SrBr2S2 [I4_1/amd] by ML-r²SCAN+rVV10 → shear modulus 9.0 GPa
Ti4Sc3N8 [R-3m] by ML-GGA-PBEsol → shear modulus 163 GPa
K7Tb2C2Br7N4 [P-1] by ML-r²SCAN → shear modulus 10.3 GPa
Mn2Te3AsO14 [P2_1] by ML-r²SCAN+U → shear modulus 78 GPa
Hf6Er4Ge2C5Cl5 [P3m1] by ML-r²SCAN+D4 → shear modulus 40.5 GPa
Y8CP3Se4 [R-3m] by ML-GGA-PBEsol → shear modulus 60 GPa
potassium tungstate (K2WO4) [C2/m] by ML-r²SCAN+U → shear modulus 11.8 GPa
Bi3Cu8O4 [C2/m] by ML-r²SCAN+rVV10 → shear modulus 16.0 GPa